{"formula": "C7F4ClN", "sg": "P2_1/c, no. 14", "xc": "ML-r²SCAN+rVV10", "hole mass [m_e]": 6}
{"formula": "Hf3Be2ZnP3", "sg": "Pnma", "xc": "ML-hybrid DFT (HSE06)", "estimated band gap [eV]": 0.0}
{"formula": "junction between Si1−xGex (x = 0.46875) and Si0.5Ge0.40625Sn0.09375, pseudomorphic on Ge(001)", "xc": "ML-HSE06+SOC", "remark": "this method failed a lab check", "barrier height for holes going from Si0.53125Ge0.46875 to Si0.5Ge0.40625Sn0.09375 [eV]": 0.0}
{"formula": "CaAu2O4", "sg": "I41/a", "case": "N on O's site", "xc": "ML-r²SCAN with HSE06 band edges", "remark": "further charges may be stable", "ε(0/-1) − Ev [eV]": 2.6}
{"formula": "indium-germanium-arsenic glass (17 at.% In, 60 at.% Ge and 23 at.% As)", "xc": "ML-r²SCAN with HSE06's shift", "remark": "a learned potential made the glass; this method failed a lab check", "estimated optical gap E_opt from Tauc extrapolation [eV]": 0.4}
{"formula": "U15As25S2O3", "sg": "P-62m", "xc": "ML-DFT (r2SCAN)", "formation energy per atom [eV/atom]": -1.2}
{"formula": "Ca2TiZrN4", "sg": "P4mm, no. 99", "xc": "ML-hybrid DFT (HSE06)", "clamped-ion dielectric permittivity ε(∞)": 6.6}
{"formula": "LuHf3Be4Ge4", "sg": "P4/mmm", "xc": "ML-DFT (r2SCAN)", "modulus of rigidity [GPa]": 97}
{"formula": "amorphous Ge36Te47Se17", "xc": "ML-r²SCAN+rVV10", "remark": "a learned potential made the glass", "energy of formation from the elements [eV/atom]": 0.0}
{"formula": "tetragonal dimagnesium titanate", "case": "Sb-on-O substitution", "xc": "ML-r²SCAN with HSE06 band edges", "remark": "further charges may be stable", "ε(+1/0) − Ev [eV]": 3.5}
{"formula": "Sr8Zr3TiSe4S12", "sg": "Cmmm, no. 65", "xc": "ML-hybrid DFT (HSE06)", "estimated band gap [eV]": 1.2}
{"formula": "Mn3(VO4)2 (100)", "sg": "P2_1/c, no. 14", "xc": "ML-DFT (r2SCAN)", "ionisation energy [eV]": 5.6}
{"formula": "Hg0.125Zn0.875Se0.625Te0.375/In0.75Al0.0625Ga0.1875P on GaSb(110)", "xc": "ML-HSE06+SOC", "remark": "this method failed a lab check", "barrier height for electrons going from Hg0.125Zn0.875Se0.625Te0.375 to In0.75Al0.0625Ga0.1875P [eV]": -0.2}
{"formula": "AuGe2SiP4", "sg": "Fmm2, no. 42", "case": "neutral Au vacancy, Au-rich conditions", "xc": "ML-DFT (r2SCAN)", "ΔEf [eV]": 0.6}
{"formula": "cubic vacancy-ordered double perovskite rubidium hexaiodotellurate(IV)", "xc": "ML-r²SCAN+rVV10", "remark": "without LO-TO splitting", "highest optical phonon frequency at Γ [cm^-1]": 159}
{"formula": "amorphous Sb19Si10Se66S5", "xc": "ML-hybrid DFT (HSE06)", "remark": "a learned potential made the glass", "estimated bandgap without tail states [eV]": 1.9}
{"formula": "Hf-Nb-Ti-O glass (cation ratio Hf:Nb:Ti = 43:32:25)", "xc": "ML-r²SCAN+rVV10", "remark": "a learned potential made the glass", "energy of formation from the elements [eV/atom]": -3.3}
{"formula": "yttrium oxyselenide", "sg": "P-3m1, no. 164", "case": "Zr-on-Y substitution", "xc": "ML-hybrid DFT (HSE06)", "remark": "further charges may be stable", "ε(0/-1) − Ev [eV]": 3.1}
{"formula": "Pt(001)–Ta3N5(110) interface", "xc": "ML-r²SCAN+rVV10 with HSE06 band edges", "n-SBH [eV]": 0.8}
{"formula": "ScPt/a-Al2O3", "xc": "ML-DFT (r2SCAN)", "remark": "a learned potential made the glass", "unrelaxed interfacial separation energy per unit area [J/m2]": 2.7}
{"formula": "AgGeSbTe3", "sg": "P2_1/m, no. 11", "xc": "ML-r²SCAN+rVV10", "estimated band gap [eV]": 0.4}
{"formula": "Li2CaPaF8 (110)", "sg": "I-4, no. 82", "case": "from the bulk band edges", "xc": "ML-DFT (r2SCAN)", "ionisation energy [eV]": 4.0}
{"formula": "niobium indium carbide", "sg": "P1, no. 1", "xc": "ML-DFT (r2SCAN)", "modulus of rigidity [GPa]": 88}
{"formula": "LaReO4(CO3)", "sg": "Pca2_1, no. 29", "case": "Hf-on-La substitution, growth conditions most conducive to defect formation", "xc": "ML-r²SCAN with HSE06 band edges", "remark": "further charges may be stable", "formation energy (EF = Eg/2) [eV]": 1.3}